Surrogate-model predictions

compound  method  remark  work of separation [J/m²]
Fm-3m rubidium selenide (111) on a R-3m antimony telluride (0001) substrate  estimated r2SCAN+rVV10  -  0.2
P2_13 cobalt monosilicide (111) on a P6_3mc gallium nitride (0001)A substrate  estimated r2SCAN+rVV10  this method failed a lab check: work of separation  4.27
P-62m palladium silicide (11-21) on a P4/mmm titanium aluminide (101) substrate  estimated r2SCAN+rVV10  -  3.56
Fm-3m calcium(111) on a P-6m2 tungsten mononitride (10-10) substrate  estimated r2SCAN+rVV10  -  2.37